{"compound": "orthorhombic RuAs2 (010)/tetragonal InGaP2 (100) [zincblende (110)] interface", "method": "ML-r²SCAN+rVV10 with HSE06 band edges", "valence offset (film less substrate) [eV]": -0.29}
{"compound": "tetragonal Ca2ZnN2 (001)/trigonal SiO2 (01-11) interface", "method": "ML-r²SCAN+rVV10 with HSE06 band edges", "valence offset (film less substrate) [eV]": 4.44}
{"compound": "trigonal CaZn2As2 (10-11)/tetragonal ZrO2 (100) interface", "method": "ML-r²SCAN+rVV10 with HSE06 band edges", "valence offset (film less substrate) [eV]": 4.16}
{"compound": "cubic K2PtCl6 (111)/cubic Tl2PtCl6 (111) interface", "method": "ML-r²SCAN+rVV10 with HSE06 band edges", "valence offset (film less substrate) [eV]": -0.33}
{"compound": "tetragonal Sr2ZnN2 (001)/monoclinic Ga2O3 (100) interface, coincidence cell 2", "method": "ML-r²SCAN+rVV10 with HSE06 band edges", "valence offset (film less substrate) [eV]": 3.45}
{"compound": "P63/mmc WSe2(0001) on Cmcm Ta3N5(001)", "method": "ML-r²SCAN+rVV10 with HSE06 band edges", "valence offset (film less substrate) [eV]": -0.19}
{"compound": "rhombohedral LiRhO2 (0001)/hexagonal AlN (10-10) interface", "method": "ML-r²SCAN+rVV10 with HSE06 band edges", "valence offset (film less substrate) [eV]": 0.21}
{"compound": "cubic AlSb (110)/cubic GaAs (100) interface", "method": "ML-r²SCAN+rVV10 with HSE06 band edges", "valence offset (film less substrate) [eV]": 0.00}
{"compound": "P3121 GeO2(10-10) on P42/ncm AuI(001)", "method": "ML-r²SCAN+rVV10 with HSE06 band edges", "valence offset (film less substrate) [eV]": -3.68}
{"compound": "tetragonal ZrO2 (100)/cubic GaP (110) interface", "method": "ML-r²SCAN+rVV10 with HSE06 band edges", "valence offset (film less substrate) [eV]": -3.41}
{"compound": "hexagonal MoS2 (0001)/trigonal ZrSe2 (0001) interface, coincidence cell 2", "method": "ML-r²SCAN+rVV10 with HSE06 band edges", "valence offset (film less substrate) [eV]": 0.09}
{"compound": "cubic RuS2 (100)/tetragonal InGaP2 (112) [zincblende (110)] interface, coincidence cell 3", "method": "ML-r²SCAN+rVV10 with HSE06 band edges", "valence offset (film less substrate) [eV]": -0.71}
{"compound": "Fm-3m SrF2(111) on Fm-3m KF(100)", "method": "ML-r²SCAN+rVV10 with HSE06 band edges", "valence offset (film less substrate) [eV]": -0.53}
{"compound": "tetragonal CuAlTe2 (110)/cubic AlSb (110) interface", "method": "ML-r²SCAN+rVV10 with HSE06 band edges", "valence offset (film less substrate) [eV]": -0.22}
{"compound": "rhombohedral CdCN2 (01-12)/cubic Cu2O (110) interface", "method": "ML-r²SCAN+rVV10 with HSE06 band edges", "valence offset (film less substrate) [eV]": -0.90}
{"compound": "I4/mmm Ca4Sb2O(001) on I4/mmm XeF2(110)", "method": "ML-r²SCAN+rVV10 with HSE06 band edges", "valence offset (film less substrate) [eV]": 2.84}